## CaAs2Se4 [P41212], (100) surface
ML-r2SCAN+rVV10 results
ionization potential: 5.41 eV

## amorphous P47Si38In15 oxide
ML-r2SCAN+rVV10 results
remark: a learned potential made the glass
density: 2.90 g/cm³

## melt-quenched amorphous Ga25Sn8.3In2.7Si1.9O62
ML-r2SCAN+rVV10 results
remark: a learned potential made the glass
formation energy: -1.97 eV/atom

## Pt10Cu6Mg2Lu [P6_3/mmc]
ML-r2SCAN results
predicted band gap: 0.00 eV

## Cs2SO4 [Pnma], neutral O vacancy, O-rich
ML-r2SCAN results
formation energy: 3.35 eV

## Y2SiO5 [C2/c], Tm atom occupying an Y lattice site
an ML model of the study of a defect (r2SCAN, against HSE06's band edges, with one trapped carrier's self-interaction removed) results
remark: further charges may be stable
defect's formation energy in mid-gap, under the growth that favours it: 0.06 eV

## AcSeF [Pnma], at 300 K
ML-r2SCAN+rVV10 results
isotopically pure lattice thermal conductivity: 3.2 W/(m K)

## bilayer NiBi2Se4
ML-r2SCAN+rVV10 results
remark: this method failed a lab check
work of separation: 0.330 J/m²